A fitted model's guesses for possibly hypothetical materials (not simulated directly):

[ML-r2SCAN+U] GaSnF7 (space group R-3): m_h* = 11 m₀
[ML-r2SCAN meta-GGA] Ca70Ti16Ni14 metallic glass (remark: a learned potential made the glass; the modulus is about 15% above a fully relaxed glass's): elastic modulus = 21 GPa
[ML-DD-RSH-CAM] In4AsSb3 (space group #38), W_Sb center (remark: further charges may be stable): transition level ε(0/+) measured from the VBM = 0.1 eV
[ML-r2SCAN+rVV10] a-La2O3–ZrO2–SiO2 (38.9 mol% La2O3, 56.9 mol% ZrO2, 4.2 mol% SiO2) (remark: a learned potential made the glass): elastic modulus = 97 GPa